Machine-learning estimates, not calculations

crystal, symmetry, case, method, remark, result
theta-alumina, -, Hf-on-Al substitution next to a Li-on-Al substitution (Hf_Al–Li_Al), surrogate DFT-HSE06, -, E_b for (Hf_Al–Li_Al)^{+1} from Hf_Al^{+1} + Li_Al^{0} (energy released on pairing) 0.33 eV
2H-aluminum nitride, -, interstitial Be atom next to an interstitial K atom (Be_i–K_i), ML-DFT-HSE06, -, E_b for E_F at the VBM (energy released on pairing) -0.84 eV
hexagonal gallium nitride, -, Mg-on-Ga substitution next to an interstitial H atom (Mg_Ga–H_i), estimated DFT-HSE06, -, E_b for (Mg_Ga–H_i)^{0} from Mg_Ga^{-1} + H_i^{+1} (energy released on pairing) 1.12 eV
cubic Y2O3, Ia-3, Ga on O's site next to Na on Y's site, estimated DFT-HSE06, shallow levels aren't counted, (-1/-2) charge transition level above the VBM 3.92 eV